- tetragonal RbLa₄ScCo₂O₁₀ in P4₂/mmc: ML-r²SCAN+U lead of parallel spins over the best other order -59 meV per magnetic atom
- cubic SmFe₃Pb₇O₁₂ in P2₁3: ML-r²SCAN+U (remark: 4f moments left out) lead of parallel spins over the best other order -103 meV per magnetic atom
- monoclinic Sr₂CuMoS₆ in P2/c: ML-HSE06 hybrid DFT lead of parallel spins over the best other order -5 meV per magnetic atom
- tetragonal MgFeSmO₄ in P4₁22: ML-r²SCAN+U (remark: 4f moments left out) lead of parallel spins over the best other order -61 meV per magnetic atom
- tetragonal GdWAs in P4/nmm: ML-r2SCAN meta-GGA lead of parallel spins over the best other order 3 meV per magnetic atom
- cubic Ba₃Mn₂Ga₃PdAu in Fm-3m: ML-r2SCAN meta-GGA lead of parallel spins over the best other order -32 meV per magnetic atom
- tetragonal Tl₂MoOF₅ in I4mm: ML-r²SCAN+U lead of parallel spins over the best other order -2 meV per magnetic atom
- Ca24HoIr7O48 in P-1: ML-r2SCAN meta-GGA (remark: 4f moments left out) lead of parallel spins over the best other order -10 meV per magnetic atom
- orthorhombic InCr₂TiO₆ in Pbcn: ML-r²SCAN+U lead of parallel spins over the best other order -7 meV per magnetic atom
- trigonal Cu₃Mg(OH)₆Br₂ in P-3m1: ML-r²SCAN+U lead of parallel spins over the best other order -3 meV per magnetic atom
- RbAg23Mn7InF48 in P-1: ML-r²SCAN+U lead of parallel spins over the best other order -2 meV per magnetic atom
- monoclinic Al₂Ni₂Se₅ in P2₁/m: ML-r²SCAN+U lead of parallel spins over the best other order -52 meV per magnetic atom